Surrogate-model predictions

compound & method & remark & work of separation [J/m²] \\
\hline
cubic V$_3$Sn(100)/hexagonal Nb$_3$Te$_4$(10$\bar{1}$0) interface & ML-estimated r2SCAN+rVV10 & - & 2 \\
wurtzite-derived Zn$_2$PN$_3$(100)/rhombohedral NaInSe$_2$(10$\bar{1}$4) interface & ML-estimated r2SCAN+rVV10 & - & 0.6 \\
film of Al$_3$Sc(111) on Pd-terminated PdCoO$_2$(0001) (delafossite type) & ML-estimated r2SCAN+rVV10 & this method has passed no lab check, and failed one on pairs that react & 5.2 \\
I4/mmm TaNi2(110) on P-6m2 MoC(10-11) & ML-estimated r2SCAN+rVV10 & - & 4.7 \\
hexagonal Ti$_2$AlC(0001)/hexagonal Be(10$\bar{1}$0) interface & ML-estimated r2SCAN+rVV10 & - & 4.3 \\
P42/mnm RuO2(110) on Pm-3n W(100) & ML-estimated r2SCAN+rVV10 & - & 4.3 \\
tetragonal CuAlS$_2$(101)/mullite-type Bi$_2$Al$_4$O$_9$(100) interface & ML-estimated r2SCAN+rVV10 & - & 0.5 \\
hexagonal MnSb(10$\bar{1}$0)/tetragonal PbTiO$_3$(100) interface & ML-estimated r2SCAN+rVV10 & this method failed a lab check: work of separation & 0.5 \\
orthorhombic Mo$_2$C(010)/tetragonal MgF$_2$(100) interface & ML-estimated r2SCAN+rVV10 & this method failed a lab check: work of separation & 1.1 \\
rhombohedral PdCoO$_2$(01$\bar{1}$5)/α-Ti$_3$SiC$_2$(0001) interface & ML-estimated r2SCAN+rVV10 & - & 5.1 \\
P3121 GeO2(01-11) on Fm-3m BaS(100) & ML-estimated r2SCAN+rVV10 & - & 1.3 \\
trigonal Ta$_2$C(10$\bar{1}$0)/trigonal BaMg$_2$As$_2$(0001) interface & ML-estimated r2SCAN+rVV10 & this method failed a lab check: work of separation & 2.4 \\
cubic RuSi(100)/rhombohedral KPrTe$_2$(10$\bar{1}$4) interface & ML-estimated r2SCAN+rVV10 & - & 1.4 \\
film of K(110) on MoO$_2$(010) (tugarinovite type) & ML-estimated r2SCAN+rVV10 & this method has passed no lab check, and failed one on pairs that react & 1.4 \\
cubic Ir$_3$Ge$_7$(100)/orthorhombic LaRh(010) interface & ML-estimated r2SCAN+rVV10 & - & 2.3 \\
Pm-3m TmAu(110) on P-6m2 NbN(10-10) & ML-estimated r2SCAN+rVV10 & - & 2.6 \\
cubic CaTe(100)/rhombohedral GaBO$_3$(10$\bar{1}$4) interface & ML-estimated r2SCAN+rVV10 & - & 0.7 \\
tetragonal Cu$_2$ZnSiTe$_4$(001)/orthorhombic As$_2$O$_5$(100) interface & ML-estimated r2SCAN+rVV10 & - & 1.4 \\
tetragonal FePt(100)/cubic Ir(111) interface & ML-estimated r2SCAN+rVV10 & - & 4.7 \\
fcc Pb(111)/bcc Cs(100) interface & ML-estimated r2SCAN+rVV10 & - & 0.7 \\
hexagonal Be(10$\bar{1}$1)/trigonal SrMg$_2$As$_2$(10$\bar{1}$1) interface & ML-estimated r2SCAN+rVV10 & this method failed a lab check: work of separation & 1 \\
α-Ti$_2$Se(100)/cubic ScPt(110) interface & ML-estimated r2SCAN+rVV10 & - & 2.6 \\
orthorhombic TaNi$_3$(001)/tetragonal ZrH$_2$(101) interface & ML-estimated r2SCAN+rVV10 & - & 3.1 \\
hexagonal Ni$_3$N(0001)/α-W(110) interface & ML-estimated r2SCAN+rVV10 & - & 5.7 \\